Estimates, from a fitted model

Each compound, then its ML-estimated volume per atom [Å³/atom]
Sc₂TiN₃ is 10.59
LaB₇ClO₁₅ is 12.92
Ca₂HfTe₄ is 32.3
Ni₃Cu₀.₉₁Si₀.₀₉N₀.₈₆ is 10.42
H₈RhC₃Br₂F₄O₂ is 12.72
Sb₇Te₈F₃₅ is 18.28
SbI₂O₂F₆ is 17.48
BaIr₂As₂ is 21.0
Sr₂BiGe₂ is 29.1
Si₅Ir₄ is 14.32
CaTi₂TeO₈ is 11.94
Ba2Ca2As2O is 26.9
Ti₃Mn₁₂P₄ is 12.54
La₃Ag₅Rh₂S₁₀ is 20.9
SbInCdS is 29.3
Bi5Te3Br6Cl21 is 30.7